Machine-learning estimates for real and hypothetical materials:

compound	space group	functional	optical reflectivity R at 450 nm [%]
Ba2InAl3	Pmm2	ML-r²SCAN	40
Ca2Au6GaPt	C2/m	ML-r²SCAN	56